Estimates for ideal, clean interfaces

1. orthorhombic Ba5Sb4 (100) on a cubic CdTe (100) substrate: estimated r2SCAN+rVV10 ideal work of separation (W_sep) 1.36 J m-2
2. P-62m Pd2Ge(11-21) on F-43m NbRuSb(110): estimated r2SCAN+rVV10 (remark: this method failed a lab check: work of separation) ideal work of separation (W_sep) 2.59 J m-2
3. P63/mmc Co(10-11) on P63/mmc Zn(0001): estimated r2SCAN+rVV10 ideal work of separation (W_sep) 3.21 J m-2
4. C2/m Pt3Si(110) on P-3m1 BaMg2Sb2(0001): estimated r2SCAN+rVV10 (remark: this method failed a lab check: work of separation) ideal work of separation (W_sep) 1.92 J m-2
5. tetragonal NbPd3 (001) on a cubic HoTe (100) substrate: estimated r2SCAN+rVV10 ideal work of separation (W_sep) 2.48 J m-2
6. cubic HfW2 (111) on a cubic CdTe (111)B substrate: estimated r2SCAN+rVV10 (remark: this method failed a lab check: work of separation) ideal work of separation (W_sep) 2.61 J m-2
7. cubic RuAl (110) on a tetragonal NiSi3P4 (102) substrate: estimated r2SCAN+rVV10 (remark: this method failed a lab check: work of separation) ideal work of separation (W_sep) 3.24 J m-2
8. P-6m2 MoP(10-11) on Pm-3m YPd3(110): estimated r2SCAN+rVV10 ideal work of separation (W_sep) 3.51 J m-2
9. R-3m Ti5Al2C3(0001) on Fm-3m TbTe(100): estimated r2SCAN+rVV10 ideal work of separation (W_sep) 2.14 J m-2
10. inverse perovskite K3AuO (100) on an orthorhombic LaBO3 (101) substrate: estimated r2SCAN+rVV10 ideal work of separation (W_sep) 0.69 J m-2
11. CuAu-type NbIr (101) on a hexagonal Co (10-10) substrate: estimated r2SCAN+rVV10 ideal work of separation (W_sep) 4.52 J m-2
12. high-temperature BaGeO3 (001) on an orthorhombic TaVO5 (100) substrate: estimated r2SCAN+rVV10 ideal work of separation (W_sep) 0.29 J m-2
13. α-Li2O (111) on a scheelite-type CaZnF4 (101) substrate: estimated r2SCAN+rVV10 ideal work of separation (W_sep) 0.9 J m-2
14. orthorhombic SrZnO2 (001) on a tetragonal BiOCl (001) substrate: estimated r2SCAN+rVV10 ideal work of separation (W_sep) 0.47 J m-2
15. tetragonal FePt (001) on a CsCl-type VTc (111) substrate: estimated r2SCAN+rVV10 ideal work of separation (W_sep) 4.79 J m-2
16. cubic TiN (100) on a tetragonal TaRu (110) substrate: estimated r2SCAN+rVV10 ideal work of separation (W_sep) 3.09 J m-2
17. Fm-3m CaF2(110) on P42/m PdS(101): estimated r2SCAN+rVV10 ideal work of separation (W_sep) 0.56 J m-2
18. orthorhombic TcP3 (100) on a cubic KCl (100) substrate: estimated r2SCAN+rVV10 ideal work of separation (W_sep) 0.25 J m-2
19. P63/mmc Mg(0001) on Pm-3m ScF3(100): estimated r2SCAN+rVV10 (remark: this method failed a lab check: work of separation) ideal work of separation (W_sep) 0.55 J m-2
20. tetragonal Hf2Ge (211) on a trigonal Ta2C (0001) substrate: estimated r2SCAN+rVV10 ideal work of separation (W_sep) 4.55 J m-2
21. C49 ZrSi2 (001) on a body-centered cubic V (110) substrate: estimated r2SCAN+rVV10 ideal work of separation (W_sep) 3.96 J m-2
22. hexagonal Re (10-10) on a monoclinic Ni3Sn4 (001) substrate: estimated r2SCAN+rVV10 ideal work of separation (W_sep) 3.62 J m-2
23. tetragonal Mo2B (001) on a cubic YMg (100) substrate: estimated r2SCAN+rVV10 ideal work of separation (W_sep) 4.01 J m-2
24. orthorhombic SrSn (111) on a trigonal CaMg2N2 (0001) substrate: estimated r2SCAN+rVV10 (remark: this method failed a lab check: work of separation) ideal work of separation (W_sep) 0.72 J m-2
25. tetragonal CoPt (101) on a trigonal La2O3 (0001) substrate: estimated r2SCAN+rVV10 (remark: this method failed a lab check: work of separation) ideal work of separation (W_sep) 1.08 J m-2
26. Pnnm FeAs2(101) on Fm-3m CsF(100): estimated r2SCAN+rVV10 ideal work of separation (W_sep) 0.34 J m-2
27. cubic NiAl (110) on an orthorhombic ScSi (001) substrate: estimated r2SCAN+rVV10 ideal work of separation (W_sep) 2.46 J m-2
28. body-centered cubic Mo (110) on a cubic SrTiO3 (100) substrate: estimated r2SCAN+rVV10 (remark: this method failed a lab check: work of separation) ideal work of separation (W_sep) 2.17 J m-2
29. cubic GeTe (100) on a rhombohedral AgScO2 (01-12) substrate: estimated r2SCAN+rVV10 ideal work of separation (W_sep) 0.65 J m-2
30. hexagonal Ti3Se4 (11-20) on a face-centered cubic Th (100) substrate: estimated r2SCAN+rVV10 ideal work of separation (W_sep) 1.75 J m-2
31. P21/c TlAsS2(001) on Pm-3m BaSnO3(100): estimated r2SCAN+rVV10 ideal work of separation (W_sep) 1.03 J m-2
32. TiN (001)/RuO2 (100): estimated r2SCAN+rVV10 (remark: this method has passed no lab check, and failed one on pairs that react) separation work 2.57 J m-2